# Approximate values from a learned model for known or invented materials

ML-r2SCAN run on Bi2CrO6 in C2/m, neutral O vacancy, O-rich finished: formation energy = 1.56 eV